compound; space group; system; functional; remark; result
Cr2CoSnMoO9; P42nm, No. 102; -; ML-r2SCAN+U; -; electron effective mass m* 3 m0
AgCuScGaTe4; I-4, No. 82; Te vacancy; ML-HSE; further charges may be stable; acceptor level (−1/0) above E_v 1.2 eV
CuZnLiS2; R3m, No. 160; -; ML-HSE; -; predicted band gap 2.2 eV
Li4CaMg3Al4P6N2; P21/c; at 300 K; ML-r²SCAN; -; isotope-pure lattice thermal conductivity (LTC) 5 W/(m K)
KxAg1−xNbO3 (x = 0.5)/sodium niobate heterojunction (substrate: CaHfO3(001)); -; -; an ML model of a dielectric-dependent hybrid+SOC; this method failed a lab check; VBO (K0.5Ag0.5NbO3 − NaNbO3) 0.3 eV
ZrCu7B6CO20; P-1, No. 2; -; ML-HSE; -; optical dielectric constant 3.6
NaSiTaO5; C2/c, No. 15; -; ML-r²SCAN; without LO-TO splitting; ω_max(Γ) 1067 cm^-1
Fm-3m KI(110) on Fm-3m PbTe(100); -; -; ML-r2SCAN+rVV10 with HSE06 band edges; -; VBO (KI − PbTe) -1.8 eV